Estimates, from a fitted model

Columns: ML-estimated thermal conductivity [W/(m K)]; ML-estimated point of fusion [K]; ML-estimated formation enthalpy per atom [eV/atom]; ML-estimated atomic volume [Å³]; ML-estimated Debye temperature θ_D [K]
BiPdPr intermetallic is 1.8 1568 -1.06 25.7 215
Ca1.004Mg0.982Fe0.011Mn0.003C1.97N0.03O6 is 6.1 1284 -2.37 10.63 571
K3ClO5 is 1.2 786 -1.24 16.93 266
neodymium ruthenium arsenide (NdRu4As12) is 3.2 1536 -0.49 18.06 352
rubidium neodymium titanium oxide (RbNdTi2O6) is 2.0 1848 -3.32 12.65 491
Tl3Sb0.03As0.97Se3 is 0.33 575 -0.32 28.6 104
sodium samarium lutetium fluoride (Na2SmLuF8) is 2.9 1189 -3.98 12.98 346
RbAl3Ta3Fe6 intermetallic is 7.6 1647 -0.20 15.56 338
rubidium bismuth telluride (RbBiTe2) (Fm-3m, #225) is 0.65 1027 -0.61 38.0 156
zinc manganese telluride (Zn0.6Mn0.4Te) is 2.7 1284 -0.56 28.5 193
cadmium copper selenide (CdCuSe2) is 3.3 1087 -0.41 23.8 198
Sc0.9Yb0.1InO3 is 6.7 2257 -2.93 12.30 502
Y4Dy3Sb6Br3O18 is 1.7 1486 -2.68 16.81 282
calcium magnesium molybdenum oxide (Ca0.4Mg0.6MoO4) (I4_1/a, #88) is 3.1 1491 -2.53 12.41 404
CsFeTe2 is 1.6 1068 -0.63 36.7 140
CsYS2O8 is 2.0 1148 -2.36 15.64 297
Cd0.01Zn0.99Te is 9 1499 -0.60 28.2 224
Zr0.2Pd0.8OsSb is 4.1 1590 -0.21 17.60 241
niobium germanide (Nb3.79Ge0.21) is 19 2327 -0.08 17.85 284
calcium mercury antimonide (CaHg2Sb2) is 1.1 862 -0.39 27.8 158
Ag0.92Ru0.08 intermetallic is 52 1084 0.13 16.98 212
ClLa3O4 (Cmcm, #63) is 3.6 2201 -3.68 18.53 326
Ca5Si2Ge6 is 13 1223 -0.51 23.0 335
TlSbRuO6 is 4.8 1342 -1.24 12.52 356
calcium lutetium terbium oxide (Ca4Lu3TbO10) is 1.6 2274 -3.61 14.08 419
CuCl0.5Br0.5 (F-43m, #216) is 0.68 731 -0.62 21.5 166
Cr0.87CuS4Sn1.13 is 1.3 1179 -0.64 19.05 301
PTe3 is 1.7 561 0.07 32.6 135
InGeTi3 is 3.4 1698 -0.46 17.55 366
yttrium silver selenide (YAg2Se4) is 4.1 1105 -0.82 23.2 189
HfFeSb is 10 1800 -0.50 18.41 291
potassium europium tin sulfide (KEuSnS4) is 1.3 1122 -1.35 26.8 192